Values estimated by a neural network for real and hypothetical materials

At the ML-r2SCAN+rVV10 with HSE06 band edges level, WSi2N4 monolayer on a niobium carbide (100) electrode (remark: this method failed a lab check) shows an electron injection barrier of 0.48 eV.

At the ML-r2SCAN+rVV10 with HSE06 band edges level, monolayer WSSe (S side down) on Mo(100) (remark: this method failed a lab check) shows an electron injection barrier of 0.61 eV.

According to ML-r2SCAN+rVV10 with HSE06 band edges, α-In2Se3 monolayer (octahedral indium down) on a ruthenium dioxide (110) electrode (remark: this method failed a lab check) has an electron injection barrier of 0.10 eV.

According to ML-r2SCAN+rVV10 with HSE06 band edges, bismuth oxyiodide monolayer on a hafnium ditelluride electrode (remark: this method failed a lab check) has an electron injection barrier of 0.05 eV.

According to ML-r2SCAN+rVV10 with HSE06 band edges, monolayer HfSe2 on NiAl(110) (remark: this method failed a lab check) has an electron injection barrier of 0.24 eV.

At the ML-r2SCAN+rVV10 with HSE06 band edges level, platinum disulfide monolayer on a copper(110) electrode (remark: this method failed a lab check) shows an electron injection barrier of 0.99 eV.

According to ML-r2SCAN+rVV10 with HSE06 band edges, zirconium disulfide monolayer on a Ta2Se electrode (remark: this method failed a lab check) has an electron injection barrier of 0.26 eV.

At the ML-r2SCAN+rVV10 with HSE06 band edges level, lead iodide monolayer on a CuZn(110) electrode (remark: this method failed a lab check) shows an electron injection barrier of 0.25 eV.

At the ML-r2SCAN+rVV10 with HSE06 band edges level, bismuth telluride monolayer on a rhenium(0001) electrode (remark: this method failed a lab check) shows an electron injection barrier of -0.81 eV.

At the ML-r2SCAN+rVV10 with HSE06 band edges level, MoSSe monolayer (Se side down) on a palladium ditelluride electrode (remark: this method failed a lab check) shows an electron injection barrier of 1.09 eV.

At the ML-r2SCAN+rVV10 with HSE06 band edges level, zirconium nitride chloride monolayer on a nickel(100) electrode (remark: this method failed a lab check) shows an electron injection barrier of 0.06 eV.

According to ML-r2SCAN+rVV10 with HSE06 band edges, MoSi2N4 monolayer on an antimony(0001) electrode (remark: this method failed a lab check) has an electron injection barrier of 0.59 eV.